formula, space group, functional, modulus of elasticity [GPa]
hexagonal MnAs2O6, P63/mcm, ML-r2SCAN, 179
cubic Al3Ti3N, Fd-3m, ML-r2SCAN, 253
tetragonal Nb5Se2S2, P42/n, ML-r2SCAN, 150
monoclinic InPd6Zr, C2/m, ML-r2SCAN, 159
tetragonal ScLuRb4Te5S4, P42/mmc, ML-r2SCAN+rVV10, 47.3
AlVO4, F-43m, ML-r2SCAN, 66
monoclinic Zn3RuLa4, Pm, ML-r2SCAN, 40.2
monoclinic Nb6La10Si9, C2/m, ML-PBEsol, 99